# Approximate values from a learned model for materials that may not exist (not simulated directly)

ML-r2SCAN shifted to the HSE06 gap run on monoclinic BaScAgO3 (barium scandium silver oxide) [P21/m, monoclinic] finished: predicted energy difference ΔE (absorption onset minus band gap) = 0.423 eV
ML-r2SCAN+rVV10 shifted to the HSE06 gap run on orthorhombic CaPuS3 (calcium plutonium sulfide) [Pnma, orthorhombic] finished: predicted energy difference ΔE (absorption onset minus band gap) = 0.172 eV
ML-r2SCAN+rVV10 shifted to the HSE06 gap run on triclinic C18H12INO3 [P1, triclinic] finished: predicted energy difference ΔE (absorption onset minus band gap) = 0.045 eV
ML-r2SCAN+rVV10 shifted to the HSE06 gap run on Ag3YI4Br2 [C2] finished: predicted energy difference ΔE (absorption onset minus band gap) = 0.269 eV
ML-r2SCAN+rVV10 shifted to the HSE06 gap run on As2N3Cl10 [R3m] finished: predicted energy difference ΔE (absorption onset minus band gap) = 0.118 eV
ML-r2SCAN shifted to the HSE06 gap run on monoclinic Ge1 Mg4 O6 [Cc, monoclinic] finished: predicted energy difference ΔE (absorption onset minus band gap) = 0.123 eV
ML-r2SCAN shifted to the HSE06 gap run on Sr2CoTaO6 [C2] finished: predicted energy difference ΔE (absorption onset minus band gap) = 0.176 eV
ML-r2SCAN shifted to the HSE06 gap run on monoclinic Cd4 Ge1 Te6 [Cc, monoclinic] finished: predicted energy difference ΔE (absorption onset minus band gap) = 0.100 eV
ML-r2SCAN shifted to the HSE06 gap run on TaNbTePbF14 [P21/m] finished: predicted energy difference ΔE (absorption onset minus band gap) = 0.091 eV
ML-r2SCAN+rVV10 shifted to the HSE06 gap run on orthorhombic CsThCl14 (cesium thorium chloride) [Fmm2, orthorhombic] finished: predicted energy difference ΔE (absorption onset minus band gap) = 0.073 eV
ML-r2SCAN+U shifted to the HSE06 gap run on monoclinic Ca2ScMoO6 (calcium scandium molybdenum oxide) [P21/c, monoclinic] finished: predicted energy difference ΔE (absorption onset minus band gap) = 0.406 eV
ML-r2SCAN+rVV10 shifted to the HSE06 gap run on trigonal K6 O1 Po2 [P-3m1, trigonal] finished: predicted energy difference ΔE (absorption onset minus band gap) = 0.034 eV